Estimates, from a fitted model

For each compound: ML-estimated modulus of compression [GPa]; ML-estimated shear modulus [gigapascals]; ML-estimated heat of formation [eV/atom]
SrCaTe<sub>2</sub> | 38.6 24 -1.93
FeKSi<sub>2</sub>O<sub>6</sub> (I4<sub>1</sub>/a, no. 88) | 48.3 29 -2.64
Pb<sub>0.02</sub>Ba<sub>0.98</sub>LiF<sub>3</sub> | 74 44 -3.77
CrB<sub>0.99</sub>Si<sub>0.01</sub> (Pnma, no. 62) | 274 210 -0.47
Ca<sub>2.46</sub>Mg<sub>0.987</sub>Fe<sub>0.01</sub>Mn<sub>0.002</sub>C<sub>2</sub>O<sub>4.541</sub> | 81 37 -2.44
SiC<sub>1.017</sub>B<sub>0.0142</sub>Ta<sub>0.0008</sub> | 212 180 -0.33
SmIn₃Sb₃BrO₁₃ | 134 53 -2.03
Mg<sub>2</sub>SrNaF<sub>7</sub> | 71 36 -3.81